Within ML-r²SCAN, the (10-13) surface of La2Al (P63/mmc) is found to have a surface energy of 0.90 J/m2.